Rough figures, taken from calculations and perturbed at random

β-Si3N4, one C atom in place of a host N atom immediately neighbouring C occupying one N site; approximate HSE06; fixed-charge binding energy (q = 0): 1.8 eV
zinc-blende GaSb, Si atom occupying a Sb site next to Zn on the Ga site; approximate HSE06; charge-conserving binding energy for Si_Sb(-1) + Zn_Ga(-1) → Si_Sb–Zn_Ga(-2): -0.47 eV
wurtzite AlN, 1NN complex of Si on the Al sublattice with the Ca_Al substitutional defect; approximate HSE06; fixed-charge binding energy for Ca_Al(-1) + Si_Al(+1) → Ca_Al–Si_Al(0): 0.51 eV
monoclinic ZrO2, single Si atom replacing Zr as a nearest neighbour of one Hf atom in place of a host Zr atom; approximate HSE06; energy lowering upon pairing, Hf_Zr(0) + Si_Zr(0) → Hf_Zr–Si_Zr(0): 0.01 eV
4H-SiC, complex of the O-on-C substitution and an extra H atom between lattice sites at nearest-neighbour separation; approximate HSE06; binding energy of the +1 complex: 1.85 eV
α-quartz SiO2, substitutional Zr on the Si site with the C_O substitutional defect as its nearest neighbour; approximate HSE06; neutral complex dissociation energy: -0.37 eV
BN (P63/mmc), Ru interstitial in charge state +2, hexagonal; approximate r2SCAN; kinetic barrier to long-range diffusion (within the (0 0 1) plane): 2.13 eV
tetragonal SrTiO3 (I4/mcm), substitutional Sc on the Ti sublattice paired with a vacancy on the Sr site; approximate HSE06 (remark: sensitive to the host's soft mode; the perfect host can distort, which the reference lacks; the host may rearrange around Sc_Ti–v_Sr(0)); transition level above valence band (0/-3): 0.67 eV
monoclinic HfO2 (P21/c), Lu occupying one Hf site adjacent to Ti at a site normally held by Hf; approximate HSE06; transition level above valence band (-2/-3): 5.58 eV
anatase TiO2, Mg_Ti-Mg_Ti pair; approximate HSE06 (remark: the host may rearrange around Mg_Ti–Mg_Ti(0); the host may rearrange around Mg_Ti–Mg_Ti(-1)); depth of the 0/-1 level below the CBM: 2.49 eV
wurtzite BeO, B_Be-B_Be complex; approximate HSE06; binding energy (positive if they attract) (B_Be(-1) + B_Be(0) → B_Be–B_Be(-1)): 3.07 eV
HfZrO4 (Pc), tungsten at a hafnium site, an ordered alloy; approximate HSE06 (remark: some electrons of W_Hf(-3) may be the host's own); -1/-3 transition level relative to the CBM (downward): 0.29 eV
YOF (R-3m), Ru in interstitial configuration in the +2 charge state, rhombohedral; approximate r2SCAN (remark: r2SCAN's barrier changed by +0.42 eV from the smaller supercell to the larger, so it may not be converged in the cell's size; In r2SCAN the search met a form with two or more host atoms on other elements' sites, 3.0 eV under the path's top; If the spin changes on the way, to 2 unpaired electrons, the barrier in r2SCAN could be as low as 4.18 eV; If the spin changes on the way, to 2 unpaired electrons, the barrier in HSE06 could be as low as 4.18 eV); energy barrier for diffusion (excluding formation) (within the (0 0 1) plane): 4.82 eV
GaN, Sn_int^+2, wurtzite; approximate r2SCAN; migration barrier (within the (0 0 1) plane): 1.04 eV
α-Al2O3, complex of a Si_Al substitution and the O vacancy; approximate HSE06 (remark: Si_Al–v_O(-3) can rearrange into a lower defect; Si_Al–v_O can rearrange into a lower defect; some electrons of Si_Al(-3) may be the host's own); energy gain upon Si_Al(-3) + v_O(0) → Si_Al–v_O(-3): 3.4 eV
rhombohedral LaAlO3, vacant La site with Sr substituting for La as its nearest neighbour; approximate HSE06; binding energy (attraction positive) for Sr_La(-1) + v_La(-2) → Sr_La–v_La(-3): -0.6 eV
β-Ga2O3, Cl on O's site next to interstitial H; approximate HSE06; binding energy (positive if they attract) (Cl_O(+1) + H_i(+1) → Cl_O–H_i(+2)): 0.06 eV
zinc-blende InP, C on P's site next to Zn on In's site; approximate HSE06 (remark: C_P–Zn_In(+2) can rearrange into a lower defect; the host may rearrange around C_P–Zn_In(+2)); binding energy (attraction positive) for C_P(-1) + Zn_In(-1) + 4 h⁺ → C_P–Zn_In(+2): 0.44 eV
Ge-I, Si_Ge substitution beside a nitrogen atom occupying a germanium site; approximate HSE06; association energy for N_Ge(-1) + Si_Ge(0) → N_Ge–Si_Ge(-1): 0.38 eV
ZB GaAs, vacancy on the gallium site beside arsenic on the gallium site; approximate HSE06 (remark: As_Ga–v_Ga can rearrange into a lower defect); thermodynamic 0/-1 level above the valence band: 0.26 eV
LiTaO3 (R3c), P_int^+3, rhombohedral; approximate r2SCAN; migration energy (within the (0 0 1) plane): 3.24 eV
ceria (CeO2) (Fm-3m), first-neighbour pair formed by Sc at a site normally held by Ce and a vacant O site; approximate HSE06; +2/+1 level, VBM-referenced: 1.34 eV
rutile SnO2 (P42/mnm), N_O-Zn_Sn pair; approximate HSE06; charge-conserving binding energy for N_O(+2) + Zn_Sn(0) → N_O–Zn_Sn(+2): 4.91 eV
argutite (GeO2), single O vacancy and F occupying one O site side by side; approximate HSE06 (remark: at or just beyond a band edge in HSE06); transition level above valence band (0/-1): 4.09 eV